At the ML-DFT-HSE06 level, RaSr2PdO5 [Immm, orthorhombic] shows an electronic part of the relative permittivity (εel) of 5.3.

According to ML-DFT-HSE06, ZnHfTa2O8 [C2/c, monoclinic] has an electronic part of the relative permittivity (εel) of 4.4.

According to ML-DFT-r2SCAN, C5H5NO5S [P2_12_12_1, orthorhombic] has an electronic part of the relative permittivity (εel) of 2.6.

According to ML-DFT-HSE06, CdCoF6 [Pbam] has an electronic part of the relative permittivity (εel) of 2.8.

At the ML-DFT-HSE06 level, Cs2SbF5 [Cmcm, orthorhombic] shows an electronic part of the relative permittivity (εel) of 2.3.

At the ML-DFT-r2SCAN level, RaCu3O4 [P-62c, hexagonal] shows a r2SCAN high-frequency relative permittivity of 5.6.

According to ML-DFT-r2SCAN, Y2TeF4 [R-3m, rhombohedral] has an electronic part of the relative permittivity (εel) of 4.5.

According to ML-DFT-r2SCAN, OsBeGe [P2_1, monoclinic] has an electronic part of the relative permittivity (εel) of 21.

According to ML-HSEsol, LiGaTeS [Cc, monoclinic] has an electronic part of the relative permittivity (εel) of 5.6.

According to ML-DFT-r2SCAN, BaHfSe3 [P2_1/c, monoclinic] has a r2SCAN high-frequency relative permittivity of 8.

At the ML-r2SCAN+U and HSE06 level, cesium sodium iron chloride (Cs2NaFeCl6) [R-3m, rhombohedral] shows an electronic part of the relative permittivity (εel) of 2.9.

At the ML-DFT-r2SCAN level, TeSeO6 [C2] shows a r2SCAN high-frequency relative permittivity of 4.1.